Surrogate-model predictions

1. P6₃/mmc Zr(101̄0) covered by P2₁/c MoO₂(100): estimated r2SCAN+rVV10 work of separation 3.69 J/m²
2. Fd3̄m LaRu₂(100) covered by P6/mmm ZrB₂(0001): estimated r2SCAN+rVV10 work of separation 4.98 J/m²
3. Fddd Ag₂SO₄(001) covered by Pnnm FeAs₂(010): estimated r2SCAN+rVV10 work of separation 1.18 J/m²
4. Cmcm VB(010) on Fd-3m LaMg2(110): estimated r2SCAN+rVV10 work of separation 2.91 J/m²
5. Fm-3m Cu(111) on Fm-3m YP(100): estimated r2SCAN+rVV10 work of separation 1.74 J/m²
6. Fm3̄m ZrN(100) covered by I4/mcm Ir₃Si(001): estimated r2SCAN+rVV10 work of separation 3.69 J/m²
7. R3̄m Ba₃P₂O₈(0001) covered by P3₁21 Se(101̄0): estimated r2SCAN+rVV10 work of separation 0.35 J/m²
8. Fddd Ag₂SO₄(011) covered by Im3̄m Na(110): estimated r2SCAN+rVV10 (remark: this method failed a lab check: work of separation) work of separation 1.55 J/m²
9. Fm3̄m Co(100) covered by I4₁md NbP(101): estimated r2SCAN+rVV10 work of separation 3.97 J/m²
10. R3̄m RbSmS₂(0001) covered by I4₁/a ZrGeO₄(112): estimated r2SCAN+rVV10 work of separation 0.39 J/m²
11. P42/mnm TiO2(100) on P-3m1 Hf2N2S(01-11): estimated r2SCAN+rVV10 work of separation 0.93 J/m²
12. Fd3̄m TiW(100) [bcc (100)] covered by I4/mcm Ni₂B(101): estimated r2SCAN+rVV10 work of separation 5.16 J/m²
13. Mg(0001)/rutile-type SiO₂(100) interface: estimated r2SCAN+rVV10 (remark: this method failed a lab check: a work of adhesion's change between two substrates) work of separation 0.47 J/m²
14. Fd3̄m YNi₂(100) covered by Pm3̄m Ti₃AlN(111): estimated r2SCAN+rVV10 work of separation 3.69 J/m²
15. Im3̄m Fe(100) covered by Pm3̄m CoGa(110): estimated r2SCAN+rVV10 work of separation 3.82 J/m²
16. Au(001) on NbN(110) (rock salt structure): estimated r2SCAN+rVV10 (remark: this method has passed no lab check, and failed one on pairs that react) work of separation 2.54 J/m²